crystal & symmetry & functional & volume-normalized absorption cross section of a small nanosphere in water (700–1350 nm) [μm²/μm³] \\
\hline
Ca3Pt4Ge13 & Pm-3n & ML-r2SCAN & 4.36 \\